crystal & symmetry & system & functional & remark & result \\
\hline
TiZn2–SiGe(100) interface & - & - & ML-r2SCAN & - & specific interfacial energy 0.55 J m-2 \\
Pt5Ti2Si & Pbam & (101) surface & ML-r2SCAN & - & WF 4.77 eV \\
monoclinic Cs2Rb3Li9Ta2Se12 & C2/m & - & ML-r2SCAN & - & incompressibility 20.0 GPa \\
CdAl2Te4 & I-4 & Si on Al's site & ML-DD-RSH-CAM & further charges may be stable & ε(0/-1) − E_v 2.09 eV \\
amorphous Ge–Te–Se (33 at.% Ge, 63 at.% Te and 4 at.% Se) & - & - & ML-r²SCAN+D3 & a learned potential made the glass & energy of formation per atom 0.05 eV per atom \\
Co(0001) on a NaF(110) substrate & - & - & ML-r²SCAN+rVV10 with HSE06 band edges & - & electron injection barrier 3.36 eV \\
rhombohedral Sr3SnN3 & R-3 & neutral nitrogen-site vacancy (VN), N-rich & ML-r2SCAN & - & defect formation energy 1.32 eV \\
NaSbO3–SrHfxSn1−xO3 (x = 0.75) heterointerface on NdScO3(001) & - & - & an ML model of a dielectric-dependent hybrid + SOC & this method failed a lab check & valence band step from SrHf0.75Sn0.25O3 to NaSbO3 -0.03 eV \\
InxGa1−xP (x = 0.8125)–HgxMg1−xS (x = 0.4375) heterointerface on InP(110) & - & - & ML-HSE06 + SOC & this method failed a lab check & conduction band step from In0.8125Ga0.1875P to Hg0.4375Mg0.5625S -0.18 eV \\
Li(110) on a MgF2(101) substrate & - & - & ML-r²SCAN+rVV10 & this method failed a lab check & W_sep 0.67 J m-2 \\
CuS2–diamond(110) interface & - & - & ML-r²SCAN with HSE06 band edges & this method failed a lab check & electron injection barrier 3.46 eV \\
rhombohedral BeAsO3 & R-3 & (10-11) surface, from the bulk band edges & ML-HSE06 & - & IP 7.89 eV \\